- crystalline HfRe gate on a-Al2O3: ML-r²SCAN (remark: a learned potential made the glass) work of separation W_sep without relaxation 4.05 J/m^2
- monolayer GaS contacted by VN(100): ML-r²SCAN+rVV10 ideal work of separation (unrelaxed) 0.49 J/m^2
- Pm-3m HoHg(110)/Fm-3m InTe(100) junction: ML-r²SCAN+rVV10 (remark: this method failed a lab check) work per unit area to separate the interface into two free surfaces 1.63 J/m^2
- ScIr2 contact to GaP(001): ML-r²SCAN interface energy 0.26 J/m^2
- Cu host with Ca solute at T = 850 K: ML-r²SCAN Gibbs free energy of grain boundary segregation -1.33 eV
- HoRh2Zn2C in I4/mmm: ML-r²SCAN unscreened plasma frequency 4.28 eV
- Rb2ZnF4 in I4/mmm, No. 139, (001) facet: ML-r²SCAN+U+rVV10 γ_surf 0.23 J/m^2
- RbK2LiP4 in Cmcm: ML-r²SCAN predicted bandgap 0.94 eV
- ZrRh3 on InAlP2(110): ML-r²SCAN interface energy -0.20 J/m^2
- Pmmn Ag3Sn(001) on P-3m1 PdTe2(0001): ML-r²SCAN+rVV10 (remark: this method failed a lab check) work per unit area to separate the interface into two free surfaces 0.97 J/m^2
- I4/mcm CuAl2(110) on P42/nmc HfO2(100), fit 2: ML-r²SCAN+rVV10 with HSE06 band edges (remark: this method failed a lab check) electron injection barrier 1.53 eV
- amorphous Si81Sc12Y7 oxynitride with 36% N: ML-r²SCAN (remark: a learned potential made the glass) formation energy -2.30 eV per atom
- amorphous Zn20.9Zr12.7Ga4.1Sn3.3O59: ML-r²SCAN+rVV10 (remark: a learned potential made the glass) E-modulus 112 GPa
- P4/mmm FePt(101) on a Pnma SrZnO2(100) substrate: ML-r²SCAN+rVV10 with HSE06 band edges (remark: this method failed a lab check) electron injection barrier 2.02 eV
- FeAuCu in P21/m: ML-r²SCAN unscreened plasma frequency 5.63 eV
- KCuGaF6 in P21/c, No. 14: ML-HSE optical dielectric constant 2.09
- CsGaOS in Cmcm, No. 63: ML-HSE predicted bandgap 4.07 eV
- amorphous Si12.9Al12.5La10.5Ca4.4O49.5N10.1: ML-r²SCAN+rVV10 (remark: a learned potential made the glass) mass per unit volume 4.00 g/cm³
- PtHfTeSe6 in P21/m: ML-HSE predicted bandgap 0.49 eV
- CsAuTeSe2 in C2/m, No. 12: ML-r²SCAN and r²SCAN+rVV10 ε(0) 11.9
- Ti2TcIn in Pmma, No. 51: ML-GGA-PBEsol formation energy from the elements -0.38 eV per atom
- NaMnMoO5 in Cm, No. 8: ML-HSE predicted bandgap 2.72 eV
- amorphous indium-germanium-tellurium (33 at.% In, 22 at.% Ge and 45 at.% Te): ML-r²SCAN+rVV10 (remark: a learned potential made the glass) mass per unit volume 5.83 g/cm³
- CsZnBrCl2 in Pnma, No. 62: ML-r²SCAN+rVV10 effective mass of electrons 0.44 m_e
- amorphous Si21.8La17.1O44.6N16.5: an ML model of a learned potential density (d) 4.59 g/cm³
- GeVN3 in P21, No. 4, (100) facet: ML-r²SCAN IP 6.44 eV
- ZnCrO4 in P21/c, No. 14: ML-r²SCAN Tr(κ_L)/3 of the isotopically pure material at 300 K (BTE, r2SCAN functional) 1.77 W/(m·K)
- monolayer Bi2Se3 contacted by RuAl(110): ML-r²SCAN+rVV10 with HSE06 band edges (remark: this method failed a lab check) electron injection barrier -0.51 eV
- Mo2O2BrCl5 in P21, No. 4, (10-2) facet: an ML model of the study of adsorption in HSE06 (starting from r²SCAN's structures) energy of adsorption of OH from the Heyd–Scuseria–Ernzerhof (HSE06) functional 1.50 eV
- ZnHfO3 in R-3, No. 148, O/Zn site exchange, charge: 0: ML-r²SCAN defect formation energy E_form of a closely spaced antisite pair 6.23 eV
- ZrTe3 in P21/m, No. 11, (001) facet: ML-RPBE DFT (RPBE) adsorption energy for O* 1.46 eV
- Ca4Al6O13 in I-43m, F on O's site: ML-r²SCAN with HSE06 band edges (remark: further charges may be stable) (0/+) thermodynamic transition level above the valence band edge 5.23 eV